Learned estimates of DFT results for materials that may not exist.

According to ML-r²SCAN, La3MnAl3Ge2 (P-62m) has a longitudinal sound speed of 4.8 km/s.
According to ML-r²SCAN, sodium plumbate (Na2PbO3) (Cmc21) has a largest shear thickness coupling k2 of 19 %.
According to ML-r2SCAN with HSE06 band edges, cobalt at the magnesium position (Co(Mg)) in magnesium scandium selenide (MgSc2Se4) (Fd-3m) (in the growth that favours it most) (remark: further charges may be stable) has a formation energy with Fermi level at valence band top (charge +1) of 0.2 eV.
At the ML-r²SCAN level, AlBi2InS6 (P21/c) shows a longitudinal sound speed of 4.0 km/s.
At the ML-r²SCAN level, BaCa2Au4 (Immm) shows a states at Fermi level of 0.39 per eV per atom.
At the ML-r2SCAN + spin-orbit coupling level, Si2SnGe3Se12 (P-42c) shows a valence spin splitting of 2.0 meV.
According to ML-r2SCAN+rVV10, CrCo3Tc2 (P-3m1) has a magnetisation of 0.10 T.
At the ML-r²SCAN level, MgWN2 (P63/mmc) shows a zero point energy of 83 meV/atom.